Values estimated by a neural network for materials that may not exist

crystal; functional; remark; Schottky barrier Φ_n [eV]
hexagonal Mg(0001) contact on monoclinic CaTiSiO₅(100); ML-r2SCAN+rVV10 with HSE06 band edges; this method failed a lab check; 0.3
fcc Au(110) contact on rock-salt LiF(100), coincidence cell 2; ML-r2SCAN+rVV10 with HSE06 band edges; this method failed a lab check; 5.6